Al₂Li₃VO₄ in Ibam by ML-r²SCAN+U -> ΔH_f -2.27 eV atom⁻¹
BaIr₅B₃ in Cm by ML-DFT (r2SCAN) -> ΔH_f -0.37 eV atom⁻¹